Values estimated by a neural network for known or invented materials (not simulated directly).

Ca0.5Pb0.5TiO3/KNbO3 on SrHfO3(001) by an ML model of a dielectric-dependent hybrid + SOC (remark: this method failed a lab check) → conduction-band edge of the second layer above that of the first layer -0.45 eV
RbBSe3 (space group P21/c), As on Se's site by ML-HSE06 hybrid DFT (remark: further charges may be stable) → E(0/-) - E_VBM 0.91 eV
Sc3SnGa2 (space group Cmcm), (110) face by ML-r2SCAN meta-GGA → vacuum work function 3.79 eV
InGaAs (In fraction 0.8125)/AlSb heterostructure on a (110) InP substrate by ML-HSE06 + SOC (remark: this method failed a lab check) → conduction-band edge of the second layer above that of the first layer 0.82 eV
Fm-3m KI(100) on P-421m AgYTe2(100) by ML-r²SCAN+rVV10 (remark: this method failed a lab check) → interface separation energy 0.15 J/m²
BiAgO2 (space group Pnma), evaluated at temperature T = 300 K by ML-r²SCAN+rVV10 → monoisotopic lattice thermal conductivity 2.08 W/(m K)
a-Te72In28 by ML-r²SCAN+rVV10 (remark: a learned potential made the glass) → Young's modulus of elasticity 23.4 GPa
Au3Cu on CdTe(001) by ML-r2SCAN meta-GGA → interfacial energy per unit area (γ_int) 0.63 J/m²
Y3PaO7 (space group Cmcm), neutral protactinium-site vacancy, protactinium chemical potential at its upper limit by ML-r2SCAN meta-GGA → formation energy 16.18 eV
Zn2TeSe (space group Cm) by ML-r²SCAN and r²SCAN+rVV10 → high-frequency dielectric constant ε_∞ 7.18
a-In0.37Ga0.32Sn0.31O1.655 by ML-r²SCAN+rVV10 (remark: a learned potential made the glass) → density 6.36 g/cm^3
Ga4Hf9 (space group P-31m), (10-11) face by ML-r2SCAN meta-GGA → E_surf 1.97 J/m²